Estimated by a model fitted to DFT

compound, theory, remark, work of separation W_sep [J/m2]
R-3m CaCN2 (01-12)/P2/c GdTaO4 (001) interface, estimated r2SCAN+rVV10, -, 1.15
P63/mmc Ti2GaN(0001) on P63/mcm Mn5Ge3(10-10), estimated r2SCAN+rVV10, -, 4
P-6m2 MoC(10-10) on P-6m2 NbN(10-10), estimated r2SCAN+rVV10, -, 3.31
C2/c SrAl4O7(001) on P6222 CrSi2(10-10), estimated r2SCAN+rVV10, -, 1.9
Fm-3m HoS (100)/Fm-3m TiC (100) interface, estimated r2SCAN+rVV10, -, 1.4
P-3m1 Sb2Te (0001)/R-3 ZnTiO3 (0001) interface, estimated r2SCAN+rVV10, this method failed a lab check: work of separation, 0.41
interface between Pd (111) and fluorite-type CoSi2 (110), estimated r2SCAN+rVV10, "this method has passed no lab check, and failed one on pairs that react", 4.24
Im-3m Fe (110)/Cmcm BaZnOS (011) interface, estimated r2SCAN+rVV10, this method failed a lab check: work of separation, 1.42
I4_1/amd ScPO4 (100)/Pnnm CaBr2 (010) interface, estimated r2SCAN+rVV10, -, 0.55
Fd-3m Fe3O4(111) on P63/mmc V2GaC(0001), estimated r2SCAN+rVV10, -, 3.98
Pm-3n V3Sn (100)/Fm-3m SrS (100) interface, estimated r2SCAN+rVV10, this method failed a lab check: work of separation, 0.97
Fm-3m Co (111)/Pnma PtGe (011) interface, estimated r2SCAN+rVV10, -, 2.72